Neural-network predictions for known or invented materials (not calculations):

We ran ML-r²SCAN on V in Pt at 450 K and found that its free energy of segregation to grain boundaries is 0.0 eV.
We ran ML-r²SCAN on V in Ti at 650 K and found that its free energy of segregation to grain boundaries is -0.2 eV.